Estimates, from a fitted model

# ML-estimated atomic volume [Å³]; ML-estimated formation enthalpy [eV/atom]; ML-estimated polycrystalline shear modulus [GPa]; ML-estimated Debye temperature [K]; ML-estimated thermal conductivity [W/(m K)]
KMn2: 26.1, 0.19, 12.4, 211, 4.91
Au12Si7: 16.58, -0.05, 32.7, 202, 30.0
KCrV2O7: 13.59, -2.41, 32.4, 412, 2.66
K2CsTbV2O8: 17.42, -2.75, 24.6, 307, 1.76
CaGd2NiS5: 20.6, -1.89, 36.7, 289, 1.39
CH6Nb3TiCl2 [P21/c]: 11.42, -0.66, 37.2, 376, 5.8
tetragonal Er2Al [I4mm, no. 107]: 25.2, -0.37, 32.1, 232, 7.0
Na3Ga2BS6: 21.3, -1.07, 14.6, 270, 1.32
VBi0.4Sb0.6F8: 14.73, -2.58, 12.9, 234, 0.95
Ba3B6Cl2O11: 13.98, -2.92, 32.4, 380, 2.66
KLuP4O12: 13.59, -2.78, 29.5, 405, 2.16
Na8PbO6: 13.68, -1.52, 33.2, 405, 3.50
TlCuHTeO5: 13.25, -1.03, 27.5, 275, 1.88
Co2O29Re9Y2: 11.83, -1.98, 74, 429, 4.04
Pd11Ir2: 14.62, 0.06, 63, 291, 53
K2PrCl5: 28.1, -2.51, 11.1, 213, 0.90
KTaAg2Se4: 28.3, -0.70, 7.7, 127, 0.54
monoclinic BaH6C6N4 [C2/c, no. 15]: 11.43, -0.13, 9.1, 279, 2.65
Hf8Al3: 20.4, -0.27, 61, 279, 13.1
Ba7Fe6CuCl34: 26.4, -1.86, 10.3, 193, 1.02
Ba3Al2B3N7: 14.98, -1.31, 39.8, 374, 3.51
RbCuF3: 14.40, -2.39, 26.7, 303, 2.03
KGdSnS3: 26.7, -1.53, 20.1, 221, 0.87
Fe4P5O13: 12.01, -2.06, 37.8, 455, 3.54
GaS2NCl4: 27.1, -0.55, 4.58, 150, 1.23
Yb3Zr4Al7VCo3: 18.34, -0.48, 54, 321, 4.42
GaH5C5NClO2: 12.17, -0.45, 7.4, 263, 1.68
Ca3(AsO4)2: 12.64, -2.61, 41.7, 449, 2.96
Ag6C2SeS2: 18.34, 0.16, 14.0, 159, 0.440
MoH4P2OS: 13.94, -0.47, 12.8, 271, 2.83
CsCrCl0.25F0.75O3: 20.2, -2.05, 7.8, 184, 1.07
Rb4CdFeCl9: 28.9, -1.79, 8.6, 180, 0.76